# Values estimated by a neural network (not calculations)

Formula  Space group  Functional  Interband ε2 (1.25 eV)
Y3Ga8 intermetallic  C2/m  ML-r2SCAN  27.1
calcium rhodium arsenide Ca3Rh2As4  C2/m  ML-r2SCAN  20.6
Al6CoTaY2Zn  P-3m1  ML-r2SCAN  29.4
aluminum gallium nickel phosphide AlGa2Ni6P2  F-43m  ML-r2SCAN  25.7
calcium magnesium nitride Ca4MgN  C2/m  ML-r2SCAN  9.2
Fe45SbPd3Pt7  Pm-3m  ML-r2SCAN  27.2
Ta3Al16Fe4Ag6 intermetallic  P-6m2  ML-r2SCAN  34.9
Pd3Ir5 intermetallic  P2_1/c  ML-r2SCAN  57.2
Ca3TiRu4 intermetallic  R-3m  ML-r2SCAN  21.9
Ba6F2Ra6RhSb  C2/m  ML-r2SCAN+rVV10  11.1
B16Hg2Ta5Ti2W2  R-3m  ML-r2SCAN  32.5
MgAg4P2  R-3m  ML-r2SCAN  6.5
scandium tungsten zinc boride Sc2WZn5B2  Immm  ML-r2SCAN  27.3
Zr4Pt  I4/m  ML-r2SCAN  36.5
BaNiCuAl5  Imm2  ML-r2SCAN  23.2
scandium niobium chromium germanide Sc2NbCr2Ge2  R-3m  ML-r2SCAN  25.1
V2Rh2B  Immm  ML-r2SCAN  39.8
Ag2CdGa6  C2/m  ML-r2SCAN  55.5
LaNi2Pt2YZn2  P6/mmm  ML-r2SCAN  26.7
BaCu3Sn2 intermetallic  P6/mmm  ML-r2SCAN  19.2
BaMg9Ga7PdAu13  R3m  ML-r2SCAN  32.9
Ga2LaPd5Sb  P4_2/mmc  ML-r2SCAN  27.4
MgIr6In5 intermetallic  Cmmm  ML-r2SCAN  20.5
zirconium molybdenum gold carbide Zr10Mo2Au5C3  R-3m  ML-r2SCAN  27.1